1. triclinic SbHCl$_{6}$ [P$\bar{1}$]: ML-HSE06 hybrid DFT estimated E$_{gap}$ 3.12 eV
2. monoclinic CoTeBr [C2/m]: ML-HSE06 hybrid DFT estimated E$_{gap}$ 1.46 eV
3. LaSbSnO₆ [P3̄1c, no. 163]: ML-HSE06 hybrid DFT estimated E$_{gap}$ 5.10 eV
4. Si2As2O7 [C2]: ML-HSE06 hybrid DFT estimated E$_{gap}$ 6.07 eV
5. YHfO3 [P-31m]: ML-HSE06 hybrid DFT estimated E$_{gap}$ 0.70 eV
6. cubic PbC$_{2}$O$_{6}$ [Pa$\bar{3}$]: ML-HSE06 hybrid DFT estimated E$_{gap}$ 3.56 eV
7. monoclinic yttrium rhodium gold germanide (Y$_{2}$Rh$_{3}$AuGe$_{4}$) [Cm]: ML-HSE06 hybrid DFT estimated E$_{gap}$ 0.00 eV
8. monoclinic vanadium gold beryllium antimonide (VAu$_{5}$BeSb$_{3}$) [Cm]: ML-HSE06 hybrid DFT estimated E$_{gap}$ 0.00 eV
9. monoclinic Zr$_{8}$H$_{14}$Se$_{4}$O$_{17}$ [P2$_{1}$]: ML-HSE06 hybrid DFT estimated E$_{gap}$ 3.53 eV
10. In2CsBr6 [R3]: ML-HSE06+D3 estimated E$_{gap}$ 1.71 eV
11. tetragonal sodium strontium titanium oxide (Na$_{2}$SrTiO$_{4}$) [I$\bar{4}$2m]: ML-evGW0 estimated E$_{gap}$ 7.00 eV
12. hexagonal Sr$_{3}$As$_{2}$O$_{8}$ [P$\bar{6}$2m]: ML-HSE06 hybrid DFT estimated E$_{gap}$ 5.60 eV
13. monoclinic barium niobium fluoride (Ba$_{2}$Nb$_{3}$F$_{10}$) [C2/m]: ML-HSE06 hybrid DFT estimated E$_{gap}$ 2.00 eV
14. monoclinic C$_{12}$H$_{8}$YAs$_{2}$O$_{4}$ [Pc]: ML-HSE06 hybrid DFT estimated E$_{gap}$ 3.27 eV
15. Mg15CdSe8S8 [Fmm2]: ML-HSE06 hybrid DFT estimated E$_{gap}$ 3.61 eV
16. monoclinic zirconium chromium phosphide (ZrCr$_{5}$P$_{3}$) [P2$_{1}$/m]: ML-HSE06 hybrid DFT estimated E$_{gap}$ 0.00 eV